Estimates, from a fitted model

ML-estimated band gap energy [eV]
LaSnSeIBr = 1.66
HoGa3Cl12 = 5.68
cesium hexafluorostannate = 7.80
Ga0.48Al0.52As = 2.04
CdBi6Se8F4 = 0.91
K2SbP2S7 = 2.45
CuAlP2S6 = 2.89
TlMoS2 = 0.96